Estimates from a network trained on simulations for real and hypothetical materials (not calculations).

Calculations on Sr2InO3Cl (space group P4/nmm) (for T = 300 K) with ML-r2SCAN yield a phonon frequency at which cumulative κ_lat reaches 50% of the total of 61.7 cm⁻¹. With ML-r2SCAN, we obtain for Ag3F11 (space group Cm) (for T = 300 K) a phonon frequency at which cumulative κ_lat reaches 50% of the total of 35.2 cm⁻¹. With ML-r2SCAN+U, we obtain for Sr2MgFe(SO3)4 (space group Cmc21) (at 300 K) a phonon frequency at which cumulative κ_lat reaches 50% of the total of 44.8 cm⁻¹. Calculations on NaBe2As2P (space group P4/nmm) (for T = 300 K) with ML-r2SCAN yield a phonon frequency at which cumulative κ_lat reaches 50% of the total of 85.4 cm⁻¹. With ML-r2SCAN, we obtain for In3Ge3W2O10 (space group P-3m1) (for T = 300 K) a phonon frequency at which cumulative κ_lat reaches 50% of the total of 49.1 cm⁻¹. Calculations on LiZnNdF6 (space group P-31c) (for T = 300 K) with ML-r2SCAN yield a phonon frequency at which cumulative κ_lat reaches 50% of the total of 46.7 cm⁻¹. Calculations on Fe6SeO12 (space group R-3) (for T = 300 K) with ML-r2SCAN yield a phonon frequency at which cumulative κ_lat reaches 50% of the total of 74.5 cm⁻¹. With ML-r2SCAN+rVV10, we obtain for Y2ZnGeTe4 (space group I-42m) (for T = 300 K) a phonon frequency at which cumulative κ_lat reaches 50% of the total of 40.7 cm⁻¹.